Machine-learning estimates, not calculations

ML-r²SCAN+rVV10 gives Fm-3m Au(111) on P4/mmm TaRu(101) a W$_{sep}$ of 3.29 J/m2.
ML-r²SCAN+rVV10 predicts that Pnma Ru$_{4}$Si$_{3}$ (001) on Fm-3m Ni (111) has a W$_{sep}$ of 3.99 J/m2.
ML-r²SCAN+rVV10 gives Fm-3m Ca (111) on P6/mmm YSi$_{2}$ (10-11) a W$_{sep}$ of 1.57 J/m2.
ML-r²SCAN+rVV10 gives I4/mcm Ni$_{2}$B (101) on P3$_{1}$21 GeO$_{2}$ (10-11) (remark: this method failed a lab check: work of separation) a W$_{sep}$ of 2.07 J/m2.